Values estimated by a neural network for possibly hypothetical materials (not first-principles results).

With ML-r2SCAN+rVV10 with HSE06 band edges, we obtain for Ge₃N₄ (101̄0) with a KCl (110) overlayer a hole barrier from the film into the substrate of -1.82 eV.
With ML-DFT (r2SCAN), we obtain for a (210)-oriented surface of TlAs (F4̄3m) an E_surf of 0.44 J m-2.
Calculations on Ca₃Cu₂Ge₃O₁₂ (Ia3̄d) with ML-hybrid DFT (HSE06) yield an estimated E_gap of 2.94 eV.
Calculations on Al on Ga's site in AlGaP2 (P-4m2) (in the growth that favours it most) with ML-r2SCAN with HSE06 band edges (remark: further charges may be stable) yield a formation energy for EF in the middle of the band gap of -0.03 eV.
Calculations on the TiSb₂–Si (001) interface with ML-r2SCAN with HSE06 band edges (remark: this method failed a lab check) yield a ΦBn of 0.40 eV.
Calculations on CeHTe (P6₃/mmc) with ML-DFT (r2SCAN) yield an electron effective mass of 1.05 m_0.
With ML-r2SCAN+rVV10 with HSE06 band edges, we obtain for Tb (101̄1) on a ZnAs (010) substrate (remark: this method failed a lab check; 4f levels left out) a ΦBn of 0.57 eV.
Calculations on a (112̄0)-oriented surface of B₂₃Ge₂As₁₂P₁₁ (P3m1) with ML-DFT (r2SCAN) yield an E_surf of 1.70 J m-2.
Calculations on CsZnCl₃ (P6₃/mmc) with ML-r2SCAN and r2SCAN+rVV10 yield a static dielectric constant of 7.6.
Calculations on the AuIn₂–Si (111) interface with ML-r2SCAN with HSE06 band edges (remark: this method failed a lab check) yield a ΦBn of 0.75 eV.
With ML-r2SCAN, quasi-harmonic to first order, we obtain for Y₃Pt₄Ga₄ (Immm) an average linear CTE at room temperature (r2SCAN) of 11.8 ppm/K.
With ML-DFT (r2SCAN), we obtain for non-crystalline Si₂₆.₆La₇.₇Ga₂.₂O₅₄.₆N₈.₉ (remark: a learned potential made the glass) an energy of formation of -2.77 eV/atom.